ML estimates for materials that may not exist (not calculations)

We ran ML-r2SCAN+rVV10 on Cs₈SrCaTe₃Se₄S₃ (P1) and found that its formation enthalpy is -1.36 eV/atom. When Hf₂SnS₄ (C2) is calculated with ML-r2SCAN+rVV10, the formation enthalpy is -1.45 eV/atom. When C₂₂H₃₀CdN₁₂O₈ (P-1) is calculated with ML-r2SCAN+rVV10, the formation enthalpy is -0.27 eV/atom. When CoMg₂ (R3) is calculated with ML-DFT-r2SCAN, the formation enthalpy is 0.11 eV/atom. We ran ML-r2SCAN+rVV10 on Cd₂Ge₂AsP₃ (C2) and found that its formation enthalpy is -0.14 eV/atom. We ran ML-DFT-r2SCAN on Ta₂AuRh (P6₃/mmc) and found that its formation enthalpy is -0.23 eV/atom. When Mn2Rh5AlB2 (P4/mbm) is calculated with ML-DFT-r2SCAN, the formation enthalpy is -0.65 eV/atom. When CaYbH2I2 (P4mm) is calculated with ML-DFT-r2SCAN, the formation enthalpy is -1.27 eV/atom.